Rough figures, taken from calculations and perturbed at random

Compound	Case	Method	Remark	Binding energy of the complex (positive if bound) for C_Si[0] + F_i[1+] ⇌ (C_Si-F_i)[1+] [eV]
4H-SiC	F–C complex (F_i–C_Si)	approximate HSE06 hybrid DFT	the host may rearrange around C_Si–F_i(+1); C_Si–F_i can rearrange into a lower defect	1.08